- ZnCdSe (Zn fraction 0.4375)/CdMgS (Cd fraction 0.6875) interface, strained to InP (001): ML-HSE06 + spin-orbit coupling (remark: this method failed a lab check) VBO (Zn0.4375Cd0.5625Se − Cd0.6875Mg0.3125S) 0.76 eV
- HgMgTe (Hg fraction 0.375)/CdTe interface, strained to CdTe (001): ML-HSE06 + spin-orbit coupling (remark: this method failed a lab check) VBO (Hg0.375Mg0.625Te − CdTe) -0.17 eV
- GaSb/AlGaSb (Al fraction 0.375) interface, strained to GaAs (001): ML-HSE06 + spin-orbit coupling (remark: this method failed a lab check) VBO (GaSb − Al0.375Ga0.625Sb) 0.18 eV
- InAlN (In fraction 0.1875)/InGaN (In fraction 0.1875) interface, strained to Al0.5Ga0.5N (10−10): ML-HSE06 + spin-orbit coupling (remark: this method failed a lab check) VBO (In0.1875Al0.8125N − In0.1875Ga0.8125N) -0.59 eV
- Si0.15625Ge0.78125Sn0.0625/SiGe (Ge fraction 0.28125) interface, strained to Si0.1875Ge0.8125 (001): ML-HSE06 + spin-orbit coupling (remark: this method failed a lab check) VBO (Si0.15625Ge0.78125Sn0.0625 − Si0.71875Ge0.28125) 0.47 eV
- AlGaSb (Al fraction 0.1875)/Al0.5625Ga0.4375P0.375Sb0.625 interface, strained to GaAs (001): ML-HSE06 + spin-orbit coupling (remark: this method failed a lab check) VBO (Al0.1875Ga0.8125Sb − Al0.5625Ga0.4375P0.375Sb0.625) 0.65 eV
- ZnCdSe (Zn fraction 0.25)/GaAsSb (Sb fraction 0.5) interface, strained to Zn0.25Cd0.75Se (001): ML-HSE06 + spin-orbit coupling (remark: this method failed a lab check) VBO (Zn0.25Cd0.75Se − GaAs0.5Sb0.5) -1.24 eV
- In0.1875Al0.1875Ga0.625As/AlAs interface, strained to GaAs (110): ML-HSE06 + spin-orbit coupling (remark: this method failed a lab check) VBO (In0.1875Al0.1875Ga0.625As − AlAs) 0.57 eV
- AlAs/GaAsP (P fraction 0.625) interface, strained to GaAs (001): ML-HSE06 + spin-orbit coupling (remark: this method failed a lab check) VBO (AlAs − GaAs0.375P0.625) -0.41 eV
- InGaAs (In fraction 0.125)/InAlP (In fraction 0.75) interface, strained to GaSb (001): ML-HSE06 + spin-orbit coupling (remark: this method failed a lab check) VBO (In0.125Ga0.875As − In0.75Al0.25P) 0.56 eV
- Al0.5Ga0.5As0.6875Sb0.3125/InGaAs (In fraction 0.1875) interface, strained to InP (001): ML-HSE06 + spin-orbit coupling (remark: this method failed a lab check) VBO (Al0.5Ga0.5As0.6875Sb0.3125 − In0.1875Ga0.8125As) -0.02 eV
- GaP/In0.875Al0.125As0.4375P0.5625 interface, strained to GaAs (001): ML-HSE06 + spin-orbit coupling (remark: this method failed a lab check) VBO (GaP − In0.875Al0.125As0.4375P0.5625) -0.20 eV
- Cd0.5625Mg0.4375Se0.6875Te0.3125/AlSb interface, strained to InAs (110): ML-HSE06 + spin-orbit coupling (remark: this method failed a lab check) VBO (Cd0.5625Mg0.4375Se0.6875Te0.3125 − AlSb) -1.23 eV
- Hg0.375Cd0.5Mg0.125S0.1875Se0.25Te0.5625/In0.875Ga0.125As0.5P0.5 interface, strained to GaSb (001): ML-HSE06 + spin-orbit coupling (remark: this method failed a lab check) VBO (Hg0.375Cd0.5Mg0.125S0.1875Se0.25Te0.5625 − In0.875Ga0.125As0.5P0.5) -0.02 eV
- AlSb/InGaSb (In fraction 0.125) interface, strained to GaSb (001): ML-HSE06 + spin-orbit coupling (remark: this method failed a lab check) VBO (AlSb − In0.125Ga0.875Sb) -0.49 eV
- GaAs/Sn on ZnSe0.9375Te0.0625(110): ML-HSE06 + spin-orbit coupling (remark: this method failed a lab check) VBO (GaAs − Sn) -0.82 eV
- Si0.15625Ge0.84375/Si0.90625Sn0.09375 on Si0.75Ge0.25(001): ML-HSE06 + spin-orbit coupling (remark: this method failed a lab check) VBO (Si0.15625Ge0.84375 − Si0.90625Sn0.09375) 0.50 eV
- Zn0.0625Mg0.9375S0.625Se0.125Te0.25/InAlAs (In fraction 0.125) interface, strained to InP (001): ML-HSE06 + spin-orbit coupling (remark: this method failed a lab check) VBO (Zn0.0625Mg0.9375S0.625Se0.125Te0.25 − In0.125Al0.875As) -1.00 eV
- GaSb/InGaAs (In fraction 0.125) interface, strained to InAs (001): ML-HSE06 + spin-orbit coupling (remark: this method failed a lab check) VBO (GaSb − In0.125Ga0.875As) 0.29 eV
- SiSn (Sn fraction 0.03125)/SiGe (Ge fraction 0.8125) interface, strained to Si (001): ML-HSE06 + spin-orbit coupling (remark: this method failed a lab check) VBO (Si0.96875Sn0.03125 − Si0.1875Ge0.8125) -0.72 eV
- In0.1875Ga0.8125As0.25Sb0.75/In0.625Al0.375As0.625Sb0.375 interface, strained to In0.0625Ga0.9375Sb (001): ML-HSE06 + spin-orbit coupling (remark: this method failed a lab check) VBO (In0.1875Ga0.8125As0.25Sb0.75 − In0.625Al0.375As0.625Sb0.375) 0.38 eV
- In0.1875Al0.625Ga0.1875As0.375P0.625/Al0.125Ga0.875As0.1875Sb0.8125 interface, strained to In0.375Al0.625As (001): ML-HSE06 + spin-orbit coupling (remark: this method failed a lab check) VBO (In0.1875Al0.625Ga0.1875As0.375P0.625 − Al0.125Ga0.875As0.1875Sb0.8125) -1.16 eV
- In0.1875Al0.125Ga0.6875As/In0.4375Ga0.5625As0.1875P0.8125 interface, strained to GaAs (001): ML-HSE06 + spin-orbit coupling (remark: this method failed a lab check) VBO (In0.1875Al0.125Ga0.6875As − In0.4375Ga0.5625As0.1875P0.8125) 0.36 eV
- In0.0625Al0.25Ga0.6875N/In0.125Al0.375Ga0.5N interface, strained to In0.1Ga0.9N (0001): ML-HSE06 + spin-orbit coupling (remark: this method failed a lab check) VBO (In0.0625Al0.25Ga0.6875N − In0.125Al0.375Ga0.5N) 0.02 eV